Neural-network predictions for known or invented materials:

Q: What does ML-r²SCAN give for As4 Ni2 Si1 Sn1 in I-4?
A: The reflectivity at 633 nm is 48.4 %.

Task: estimate the ML-r²SCAN+U+rVV10 shifted to the HSE06 gap result for Cl3 I3 K2 Pb1 V1 in C2/c.
Answer: n(0) 1.96

Q: What does ML-r²SCAN+U shifted to the HSE06 gap give for Rb3Sr2PaO6 (rubidium strontium protactinium oxide) in P21?
A: The birefringence at 589 nm is 0.033.

Task: estimate the ML-r²SCAN result for Ta12Ca3As (tantalum calcium arsenide) in Pmmm.
Answer: position of the lowest plasmon resonance 17.6 eV